README: all listed values are machine-learned estimates of what the stated method would give and should not be cited as calculations or measurements. Some random noise has been added.

Result for the B_i defect located at the Si(111)/NiGa (CsCl type) boundary (remark: an idealized interface), surrogate r2SCAN level, segregation energy: -3.3 eV.
Within surrogate r2SCAN, the interfacial segregation energy (energy at the preferred interface site, taking the semiconductor interior as zero) for H at an interstitial site at the Mo3Si/Ge(001) interface (remark: an idealized interface) comes to -1.2 eV.
For reference, the surrogate r2SCAN segregation energy per atom (most stable interface position minus a position inside the semiconductor) for the Nb interstitial at the Ge(001) face beneath a layer of NiAs2 (remark: an idealized interface) is about -2.77 eV.
For the interface segregation energy (lowest-energy interface site minus semiconductor bulk site) of an interface between VGe2 and Si(111) containing an interstitial Mo atom (remark: an idealized interface), surrogate r2SCAN yields about -2.5 eV.
This section concerns the amorphous SiO2/SiGe3(001) interface with a single B interstitial (remark: an idealized interface; a learned potential made the glass), whose segregation energy (negative when the best interface site is more stable than a site inside the semiconductor) in surrogate r2SCAN is -4.1 eV.
In the case of F at an interstitial site at the La/Si(110) interface (remark: an idealized interface), the dopant segregation energy (positive if the dopant prefers the semiconductor interior to every interface site) from surrogate r2SCAN is -3.48 eV.
Surrogate r2SCAN interfacial segregation energy for the Zn-on-Ge substitution at the Sc/Ge(111) interface (remark: an idealized interface): -0.5 eV.
Within the surrogate r2SCAN approximation, the interface segregation energy (referenced to the dopant inside the semiconductor, negative if the best interface site attracts it) for P at a site normally held by Ge at the interface that Ge(001) forms with Pt3Sn (remark: an idealized interface) takes the value -0.94 eV.
Applied to the Ta2Co (relaxed from COD 1524529)/Si(111) interface with Na at an interstitial site (remark: an idealized interface), surrogate r2SCAN gives the bulk-to-interface segregation energy as -2.4 eV.
For reference, the surrogate r2SCAN interface segregation energy for interstitial Ag at the junction of Nb3Rh (relaxed from COD 1538197) and SiGe(110) (remark: an idealized interface) is about -2.73 eV.
For one B atom in an interstitial position at the buried interface of amorphous ScTaO4-covered Si(001) (remark: an idealized interface; a learned potential made the glass), the segregation energy (final minus initial energy as the dopant leaves the semiconductor interior for the best interface site) at the surrogate r2SCAN level of theory is about -3.3 eV.
The surrogate r2SCAN prediction for the dopant segregation energy (positive if the dopant prefers the semiconductor interior to every interface site) of substitutional C at the interface of PtZn on SiGe(110) (remark: an idealized interface) is -0.53 eV.
